Within ML-DFT (PBEsol), Ba<sub>3</sub>Ga<sub>3</sub>Sn<sub>2</sub>SbO<sub>14</sub> (space group No. 150) is found to have a bulk modulus K of 100 GPa.
Ga<sub>3</sub>Pt in contact with a-ZrO<sub>2</sub>, with 4.5 O/nm² at the interface was studied in ML-r2SCAN meta-GGA (remark: a learned potential made the glass), where its work of separation with slabs frozen at the interface geometry equals 2.80 J m⁻².
Within ML-r2SCAN meta-GGA, a-Ta-Si-Zr-O (cation ratio Ta:Si:Zr = 68:25:7) (remark: a learned potential made the glass) is found to have an ε(0) of 13.4.
Within ML-r2SCAN+rVV10, tetragonal InGaSb<sub>2</sub>(100) [zincblende (110)] with a tetragonal KAlF<sub>4</sub>(001) overlayer (remark: this method failed a lab check) is found to have an interface separation energy of 0.12 J m⁻².